Machine-learning estimates, not calculations

3C-Ag(100) covered by cubic iron(110) / surrogate r2SCAN+rVV10 / work of separation: 2.8 J/m²
monoclinic yttrium tantalate (010) covered by cubic lithium sulfide (111) / surrogate r2SCAN+rVV10 / work of separation: 0.8 J/m²